| formula | symmetry | case | method | remark | result |
|---|---|---|---|---|---|
| MgV2O6 | C2/m | Mg migration by the interstitial mechanism, charge: 2, path: the easiest | ML-r2SCAN on a learned potential's paths | - | activation barrier for hopping 0.57 eV |
| CoF2 | Pnma | - | ML-r2SCAN+U | - | estimated bandgap 4.01 eV |
| crystalline Ni₃Al on an Al₂O₃ substrate | - | - | ML-r2SCAN | a learned potential made the glass | unrelaxed interfacial separation energy per unit area 1.51 J/m2 |
| Ga2 Ni1 Te4 | P1, triclinic | - | ML-r2SCAN+rVV10 | - | formation energy from the elements -0.28 eV per atom |
| Gd2 Na2 O5 Sn1 | P-1, triclinic | - | ML-DD-r2SCANH with spin-orbit coupling | - | estimated bandgap 3.45 eV |
| crystalline Hf3MoN4 on amorphous SiO2 | - | - | ML-r2SCAN | a learned potential made the glass | unrelaxed interfacial separation energy per unit area 0.62 J/m2 |
| As8 Fe5 Mg1 Ni8 Sn1 | P2₁/m, monoclinic | - | ML-optB86b-vdW | - | estimated bandgap 0.00 eV |
| lithium gallate | I-42d, tetragonal | manganese substituting for gallium | ML-r2SCAN+rVV10 with HSE06 band edges | further charges may be stable | (+/0) donor level above the valence band 2.25 eV |
| C1 F1 O2 Rb1 | P2₁/c, monoclinic | - | ML-r2SCAN | - | B0 17.6 GPa |
| F6 Pb1 Zn1 | Fm-3m, cubic | fluorine vacancy defect | ML-r2SCAN with HSE06 band edges | further charges may be stable | (0/-) acceptor level above the valence band 3.30 eV |
| Y6Zn4Si9Ni19Ir | P63/mmc | - | ML-r2SCAN | - | B0 159 GPa |
| β-Al0.25In0.25Ga1.5O3/β-Al1.25In0.5Ga0.25O3 on β-Al2O3(−201) | - | - | an ML model of a dielectric-dependent hybrid with spin–orbit coupling | this method failed a lab check | band offset CBM(β-Al₁.₂₅In₀.₅Ga₀.₂₅O₃) − CBM(β-Al₀.₂₅In₀.₂₅Ga₁.₅O₃) 0.47 eV |